Surrogate-model predictions

crystal & method & remark & work of separation W$_{sep}$ [J/m²] \\
\hline
rhombohedral MoS$_2$ (0001) covered by RhSi (111) & ML-r²SCAN+rVV10 & this method failed a lab check: work of separation & 1.25 \\
Rb$_2$HgO$_2$ (001) covered by LuPO$_4$ (110) & ML-r²SCAN+rVV10 & - & 0.28 \\
Nb$_5$Te$_4$ (110) covered by YGe (111) & ML-r²SCAN+rVV10 & - & 1.14 \\
CsPbCl$_3$ (100) covered by α-W (110) & ML-r²SCAN+rVV10 & this method failed a lab check: work of separation & 1.08 \\
CuGaO$_2$ (01$\bar{1}$2) covered by Ca$_4$As$_2$O (001) & ML-r²SCAN+rVV10 & - & 0.98 \\
Pm-3n V3Sb(100) on P63/mmc Mg(0001) & ML-r²SCAN+rVV10 & - & 1.79 \\
YPt$_2$ (111) covered by FeSn (10$\bar{1}$0) & ML-r²SCAN+rVV10 & - & 2.79 \\
Pm-3m NdCd(110) on Pm-3m HoMg(110) & ML-r²SCAN+rVV10 & - & 2.2 \\
BiOF (001) covered by Bi (0001) & ML-r²SCAN+rVV10 & this method failed a lab check: work of separation & 0.31 \\
P63/mcm Y5Ge3(0001) on P-3m1 PdTe2(0001) & ML-r²SCAN+rVV10 & - & 2.6 \\
Ir$_2$Si (100) covered by Ac (100) & ML-r²SCAN+rVV10 & - & 4.36 \\
Pna21 CdP2(010) on Pbcm TlF(100) & ML-r²SCAN+rVV10 & - & 0.33 \\
Cu(001) on N-ended Ta2N(0001) (ε-Fe2N structure) & ML-r²SCAN+rVV10 & this method has passed no lab check, and failed one on pairs that react & 2.13 \\
triclinic HfZrO$_4$ (001) [baddeleyite (001)] covered by Pb (100) & ML-r²SCAN+rVV10 & this method failed a lab check: work of separation & 0.61 \\
InGaP$_2$ (100) [zincblende (110)] covered by YB$_6$ (110) & ML-r²SCAN+rVV10 & this method failed a lab check: work of separation & 1.9 \\
LaPt$_2$ (100) covered by SrNbO$_3$ (101) & ML-r²SCAN+rVV10 & - & 2.55 \\